Estimated by a model fitted to DFT

Formula & Method & Remark & Work of interfacial separation [J/m2] \\
\hline
I4/mmm Pt2Si(112) on Cmcm NiB(010) & surrogate r2SCAN+rVV10 & - & 2.71 \\
Pm-3m LaCd(111) on Fm-3m Ca(110) & surrogate r2SCAN+rVV10 & - & 1.42 \\
VTc(111) (Pm-3m) grown on V$_2$B$_3$(010) (Cmcm) & surrogate r2SCAN+rVV10 & - & 5.14 \\
Ba$_2$NF(10-14) (R-3m) grown on NaCl(110) (Fm-3m) & surrogate r2SCAN+rVV10 & - & 0.51 \\
Ca$_4$Al$_6$O$_{13}$(100) (I-43m) grown on KCl(100) (Fm-3m) & surrogate r2SCAN+rVV10 & - & 0.63 \\
Fm-3m Yb(111) on P63/mmc Hf(0001) & surrogate r2SCAN+rVV10 & - & 2.43 \\
HgPo(100) (Fm-3m) grown on MoO$_2$(001) (P4$_2$/mnm) & surrogate r2SCAN+rVV10 & - & 1.29 \\
NbO(100) (Pm-3m) grown on HfW$_2$(100) (Fd-3m) & surrogate r2SCAN+rVV10 & - & 4.23 \\
Pa-3 PdAs2(110) on Pbca PdSe2(001) & surrogate r2SCAN+rVV10 & this method failed a lab check: work of separation & 0.62 \\
CoPt(101) (P4/mmm) grown on TiAlN$_2$(110) (P4/mmm) [rock salt (100)] & surrogate r2SCAN+rVV10 & - & 2.36 \\
Mg$_2$PN$_3$(100) (Cmc2$_1$) grown on BaSb$_2$O$_6$(11-20) (P-31m) & surrogate r2SCAN+rVV10 & - & 1.49 \\
VB$_2$(10-11) (P6/mmm) grown on YGe$_3$(010) (Cmcm) & surrogate r2SCAN+rVV10 & - & 2.75 \\
Ba$_3$In$_2$O$_6$(001) (I4/mmm) grown on CoCr$_2$O$_4$(100) (Fd-3m) & surrogate r2SCAN+rVV10 & - & 1.57 \\
YSi(001) (Cmcm) grown on BaHfN$_2$(001) (P4/nmm) & surrogate r2SCAN+rVV10 & this method failed a lab check: work of separation & 1.07 \\
Sr$_2$PdO$_3$(001) (Immm) grown on SrMg$_2$As$_2$(0001) (P-3m1) & surrogate r2SCAN+rVV10 & - & 1.18 \\
SrPd$_5$(10-10) (P6/mmm) grown on ZnGa$_2$Se$_4$(100) (I-4) & surrogate r2SCAN+rVV10 & this method failed a lab check: work of separation & 1.18 \\
P6/mmm LaGa2(10-12) on Pnma LaAsTe(101) & surrogate r2SCAN+rVV10 & this method failed a lab check: work of separation & 1 \\
NbIr$_3$(111) (Pm-3m) grown on Na$_2$O(110) (Fm-3m) & surrogate r2SCAN+rVV10 & this method failed a lab check: work of separation & 1.56 \\
LaGa$_2$(10-11) (P6/mmm) grown on TaN(100) (Fm-3m) & surrogate r2SCAN+rVV10 & - & 1.65 \\
Mo$_3$Al$_2$C(100) (P4$_1$32) grown on NdBO$_3$(101) (Pnma) & surrogate r2SCAN+rVV10 & this method failed a lab check: work of separation & 1.43 \\
LaMg$_2$(111) (Fd-3m) grown on Ag$_3$Sn(100) (Pmmn) & surrogate r2SCAN+rVV10 & - & 1.97 \\
TiN(100) (Fm-3m) grown on K$_2$Se(110) (Fm-3m) & surrogate r2SCAN+rVV10 & this method failed a lab check: work of separation & 0.5 \\
I4/mcm Zr2Ni(101) on I-42d CaGeN2(110) & surrogate r2SCAN+rVV10 & this method failed a lab check: work of separation & 2.93 \\
CoGe(100) (C2/m) grown on MgBr$_2$(0001) (P-3m1) & surrogate r2SCAN+rVV10 & this method failed a lab check: work of separation & 0.24 \\
WC(11-20) (P-6m2) grown on Nb$_5$Ge$_3$(110) (I4/mcm) & surrogate r2SCAN+rVV10 & - & 4.59 \\
Th(110) (Fm-3m) grown on ScPt$_3$(111) (Pm-3m) & surrogate r2SCAN+rVV10 & - & 3.81 \\
P63/mmc Zn(10-10) on R-3m CaGa2As2(10-14) & surrogate r2SCAN+rVV10 & this method failed a lab check: work of separation & 0.91 \\
Au(100) (Fm-3m) grown on NdSe$_2$(100) (P2$_1$/c) & surrogate r2SCAN+rVV10 & this method failed a lab check: work of separation & 1.1 \\
Hf$_3$Te$_2$(001) (I4/mmm) grown on LuIr$_2$(111) (Fd-3m) & surrogate r2SCAN+rVV10 & - & 1.31 \\
BeSiN$_2$(100) (Pna2$_1$) grown on Sr$_3$Sn$_2$O$_7$(100) (Cmcm) & surrogate r2SCAN+rVV10 & - & 1.65 \\
SrNb$_4$O$_6$(001) (P4/mmm) grown on LuPd(100) (Pm-3m) & surrogate r2SCAN+rVV10 & - & 2.39 \\
I-42d AgInSe2(101) on I4/mmm Ca2ZnN2(001) & surrogate r2SCAN+rVV10 & - & 0.54 \\